ML-r2SCAN+rVV10 with HSE06 band edges gives the rhombohedral oxyfluoride-structured YOF (0001)/Ir (111) interface an n-type Schottky barrier of 4.0 eV.

ML-r2SCAN+rVV10 with HSE06 band edges gives the rock salt-structured NaCl (001)/Bi (0001) interface an n-type Schottky barrier of 3.2 eV.

ML-r2SCAN+rVV10 with HSE06 band edges predicts that the valentinite-structured Sb2O3 (100)/In (101) interface has an n-type Schottky barrier of 1.0 eV.

ML-r2SCAN+rVV10 with HSE06 band edges predicts that Os(0001) on PbWO4(101) (scheelite structure) has an n-type Schottky barrier of 2.0 eV.

ML-r2SCAN+rVV10 with HSE06 band edges gives the wolframite-structured InTaO4 (010)/Ta (110) interface an n-type Schottky barrier of 1.1 eV.

ML-r2SCAN+rVV10 with HSE06 band edges gives the pseudobrookite-structured Ta3N5 (110)/Bi (0001) interface an n-type Schottky barrier of 0.5 eV.

ML-r2SCAN+rVV10 with HSE06 band edges predicts that the cubic perovskite-structured KTaO3 (110)/Re (0001) interface has an n-type Schottky barrier of -0.2 eV.

ML-r2SCAN+rVV10 with HSE06 band edges predicts that the Ca-terminated orthorhombic perovskite-structured CaZrO3 (010)/Rh (111) interface has an n-type Schottky barrier of 2.4 eV.